Machine-learning estimates for real and hypothetical materials (not first-principles results):

With ML-DFT (r2SCAN), we obtain for BaPb/amorphous HfO$_2$ (remark: a learned potential made the glass) a unrelaxed work of separation of 1.86 J/m².

Calculations on Si/amorphous Al$_2$O$_3$ with ML-DFT (r2SCAN) (remark: a learned potential made the glass) yield a unrelaxed work of separation of 1.81 J/m².

With ML-DFT (r2SCAN), we obtain for Ni$_3$Ti/amorphous SiO$_2$ (remark: a learned potential made the glass) a unrelaxed work of separation of 1.20 J/m².

With ML-DFT (r2SCAN), we obtain for Tc$_3$Y/amorphous Al$_2$O$_3$ (remark: a learned potential made the glass) a unrelaxed work of separation of 2.85 J/m².

With ML-DFT (r2SCAN), we obtain for Mg$_3$Tl/amorphous ZrO$_2$ (remark: a learned potential made the glass) a unrelaxed work of separation of 1.86 J/m².

Calculations on Ru$_3$Y/amorphous SiO$_2$ with ML-DFT (r2SCAN) (remark: a learned potential made the glass) yield a unrelaxed work of separation of 1.87 J/m².

With ML-DFT (r2SCAN), we obtain for Ni$_3$V/amorphous ZrO$_2$ (remark: a learned potential made the glass) a unrelaxed work of separation of 2.42 J/m².

With ML-DFT (r2SCAN), we obtain for YTi on amorphous SiO2 (remark: a learned potential made the glass) a unrelaxed work of separation of 3.16 J/m².

With ML-DFT (r2SCAN), we obtain for a crystalline CaNbN₂ electrode on ZrO₂, with 7 interfacial O atoms per nm² (remark: a learned potential made the glass) a unrelaxed work of separation of 3.54 J/m².

Calculations on Au3Ga on amorphous HfO2 with 2 O/nm² between them with ML-DFT (r2SCAN) (remark: a learned potential made the glass) yield a unrelaxed work of separation of 2.27 J/m².

Calculations on crystalline Re$_3$Ti/amorphous Al$_2$O$_3$, interfacial oxygen 4.5 nm⁻² with ML-DFT (r2SCAN) (remark: a learned potential made the glass) yield a unrelaxed work of separation of 2.24 J/m².

With ML-DFT (r2SCAN), we obtain for crystalline Al$_3$Pb/amorphous Al$_2$O$_3$ (remark: a learned potential made the glass) a unrelaxed work of separation of 1.24 J/m².

With ML-DFT (r2SCAN), we obtain for Mo$_3$Al/amorphous HfO$_2$ (remark: a learned potential made the glass) a unrelaxed work of separation of 2.34 J/m².

With ML-DFT (r2SCAN), we obtain for largely disordered Sc3Al on amorphous Al2O3 (remark: a learned potential made the glass) a unrelaxed work of separation of 4.27 J/m².

With ML-DFT (r2SCAN), we obtain for PbSi$_3$/amorphous HfO$_2$, interfacial oxygen 4.5 nm⁻² (remark: a learned potential made the glass) a unrelaxed work of separation of 2.59 J/m².

Calculations on crystalline SrN on amorphous HfO2 with 4.5 O/nm² between them with ML-DFT (r2SCAN) (remark: a learned potential made the glass) yield a unrelaxed work of separation of 3.15 J/m².

With ML-DFT (r2SCAN), we obtain for Al3Nb on amorphous Al2O3 with 7 O/nm² between them (remark: a learned potential made the glass) a unrelaxed work of separation of 2.20 J/m².

Calculations on crystalline NbTaC$_2$/amorphous HfSiO$_4$ with ML-DFT (r2SCAN) (remark: a learned potential made the glass) yield a unrelaxed work of separation of 1.18 J/m².

Calculations on Lu/amorphous HfSiO$_4$ with ML-DFT (r2SCAN) (remark: a learned potential made the glass) yield a unrelaxed work of separation of 3.72 J/m².

With ML-DFT (r2SCAN), we obtain for Lu3Hf on amorphous ZrO2 with 4.5 O/nm² between them (remark: a learned potential made the glass) a unrelaxed work of separation of 4.80 J/m².

Calculations on Ru3Ni on amorphous ZrO2 with ML-DFT (r2SCAN) (remark: a learned potential made the glass) yield a unrelaxed work of separation of 2.05 J/m².

With ML-DFT (r2SCAN), we obtain for crystalline Ru3WC4 on amorphous ZrO2 (remark: a learned potential made the glass) a unrelaxed work of separation of 1.53 J/m².

Calculations on BaTa/amorphous HfO$_2$ with ML-DFT (r2SCAN) (remark: a learned potential made the glass) yield a unrelaxed work of separation of 2.33 J/m².

With ML-DFT (r2SCAN), we obtain for crystalline CdSr/amorphous ZrO$_2$ (remark: a learned potential made the glass) a unrelaxed work of separation of 2.62 J/m².